Approximate values from a learned model for materials that may not exist (not calculations):

ML-r2SCAN run on Cd5 Nb2 O15 Ta2 (Fd-3m, no. 227) finished: energy of formation = -2.3 eV per atom
ML-r2SCAN run on Cu2 S6 Sc1 Ti2 (P-31m, no. 162) finished: energy of formation = -1.3 eV per atom